Surrogate-model predictions for materials that may not exist (not simulated directly).

Crystal  Symmetry  System  Method  Result
sodium tantalum selenide Na<sub>3</sub>TaSe<sub>4</sub>  P-43m  -  ML-r2SCAN+rVV10  effective mass of electrons 2.13 m_0
Ba2Zn2P3  C2/m  (10-1) surface  ML-r2SCAN+rVV10  valence band maximum below the vacuum level 3.02 eV